# Learned estimates of DFT results for possibly hypothetical materials

With ML-r2SCAN, we obtain for MnCa5N5 (Pbcm, No. 57) an electronic permittivity of 6.11. Calculations on C16H28N2O4 (P-1, No. 2) with ML-HSE06 yield an electronic permittivity of 2.48. Calculations on ordered Mg0.8Zn0.2O (P43212, No. 96) with ML-r2SCAN yield an electronic permittivity of 3.26. With ML-HSE06, we obtain for Na2Se2O7 (P-1, No. 2) an electronic permittivity of 2.49. Calculations on barium orthoborate (Ba3(BO3)2) (Pnnm, No. 58) with ML-r2SCAN yield an electronic permittivity by r2SCAN of 3.08. Calculations on As4O6 (Cmcm) with ML-HSE06 yield an electronic permittivity of 3.33. Calculations on ZnSi3SnO9 (P21, No. 4) with ML-HSE06 yield an electronic permittivity of 2.69. With ML-r2SCAN, we obtain for ordered Cd0.2Zn0.8Se (P3m1, No. 156) an electronic permittivity by r2SCAN of 6.34.